Calculated results with some random noise added

Q: What does approximate r2SCAN give for Nb migration by the vacancy mechanism in TiN [Fm-3m] (rock-salt, on Ti's site, paired with a vacancy of Ti)?
A: The activation energy for migration (in all three dimensions) is 4.55 eV.

Q: What does approximate r2SCAN give for vacancy-mediated Al_B (V_B partner) in charge state -3 in zinc-blende BAs (remark: The r2SCAN search in 216 sites also met a path whose top is at only about 3.4 eV)?
A: The rate-limiting migration barrier (in all three dimensions) is 3.55 eV.

Q: What does approximate r2SCAN give for interstitial Mg atoms in charge state +2 in Al2O3 [R-3c] (corundum)?
A: The hopping barrier for long-range diffusion (in all three dimensions) is 3.04 eV.

Task: estimate the approximate r2SCAN result for the interstitial Pt atom, q = 0 in Y2O3 [Ia-3] (bixbyite).
Answer: kinetic barrier to long-range diffusion (in all three dimensions) 1.21 eV

Task: estimate the approximate HSE06 result for Sn atom at an interstitial site [+2] in Cu2O [Pn-3m] (cuprite).
Answer: activation energy for migration (in all three dimensions) 0.45 eV

Task: estimate the approximate HSE06 result for the interstitial Sb atom in charge state +1 in Si [Fd-3m] (diamond-cubic) (remark: In r2SCAN a form with the displaced host atom further from the guest, or the host further rearranged, lies up to 0.3 eV below the lowest compact form).
Answer: migration barrier (in all three dimensions) 0.82 eV

Task: estimate the approximate r2SCAN result for In migration by the interstitial mechanism in AlN [P63mc] (wurtzite, charge +1) (remark: r2SCAN's barrier changed by +0.47 eV from the smaller supercell to the larger, so it may not be converged in the cell's size).
Answer: diffusion barrier (within the (0 0 1) plane) 0.34 eV

Task: estimate the approximate r2SCAN meta-GGA result for migration of the vanadium interstitial in monoclinic HfO₂ (+2 charge state, unpaired electrons: 3).
Answer: migration barrier (along [1 0 1]) 2.63 eV

Task: estimate the approximate r2SCAN result for Ag substituting Ti and migrating via a Ti vacancy in hcp Ti.
Answer: migration barrier (within the (0 0 1) plane) 0.82 eV

Q: What does approximate r2SCAN give for Ge hopping via vacancies in Ga2O3 [C2/m] (β-phase, on Ga's site, paired with a vacancy of Ga, charge -2)?
A: The migration energy (along [0 1 0]) is 3.06 eV.

Task: estimate the approximate r2SCAN result for Cl atom at an interstitial site with charge -1 in SiC [P63mc] (4H).
Answer: diffusion barrier (within the (0 0 1) plane) 1.33 eV

Q: What does approximate r2SCAN give for indium migration by the vacancy mechanism in GaN [P63mc] (wurtzite, on Ga's site, paired with a vacancy of Ga, charge -3)?
A: The rate-limiting migration barrier (within the (0 0 1) plane) is 2.43 eV.

Q: What does approximate r2SCAN give for the 0 state of the interstitial N atom in MoS2 [P63/mmc] (bulk 2H, unpaired electrons: 1)?
A: The kinetic barrier to long-range diffusion (within the (0 0 1) plane) is 2.17 eV.

Q: What does approximate r2SCAN give for the 0 state of Sn atom at an interstitial site in GaP [F-43m] (zinc-blende)?
A: The kinetic barrier to long-range diffusion (in all three dimensions) is 1.3 eV.

Task: estimate the approximate HSE06 result for interstitially diffusing Cr in the +1 charge state in SiGe, ordered as zinc blende (the real alloy is random) (unpaired electrons: 5).
Answer: kinetic barrier to long-range diffusion (in all three dimensions) 0.53 eV

Task: estimate the approximate HSE06 result for Ag in interstitial configuration carrying total charge +2 in ZrO2 [P21/c] (monoclinic, unpaired electrons: 1).
Answer: migration barrier (in all three dimensions) 2.81 eV